Estimates, from a fitted model

Columns: ML-estimated energy gap [eV]; ML-estimated high-frequency dielectric constant; ML-estimated heat of formation [eV/atom]; ML-estimated Young's modulus [GPa]; ML-estimated Debye θ [K]
MnSr₂S₀.₀₄O₃.₉₆: 1.47, 5.3, -2.78, 181, 492
GdBi(TaO₄)₂: 3.70, 5.3, -2.91, 173, 377
YbZnAsO: 1.28, 10, -1.81, 99, 268
Zn₀.₉₆₅Ca₀.₀₃₅Te: 2.28, 7.2, -0.63, 56, 217
GaP₀.₆Sb₀.₄: 1.51, 11, -0.38, 110, 352
AlGaS₃: 3.40, 4.9, -1.20, 63, 334
CeGa₄NaS₈: 2.61, 4.9, -1.27, 59, 279
NaCrZnN₂: 1.43, 6.8, -0.49, 189, 514
Sb₁.₈Cu₀.₂S₃: 1.28, 12, -0.28, 39.6, 217
SrBr₀.₅I₁.₅H₁₂O₆: 4.61, 2.6, -1.20, 22.5, 243
monoclinic Na₄Hg(GeSe₃)₂ (C2, No. 5): 2.19, 5.2, -0.81, 29.0, 175
BaPt(VO4)2: 1.71, 4.5, -2.18, 78, 299
NaTb₀.₂In₀.₈Te₂: 1.54, 7.6, -0.83, 31.6, 161
KCd₀.₁₅Mg₁.₈₅BCl₂O₃: 6.80, 2.2, -2.61, 42.0, 315
SnAsSe: 0.81, 17, -0.26, 51, 208
PbGe₂O₄: 3.21, 4.4, -1.64, 76, 298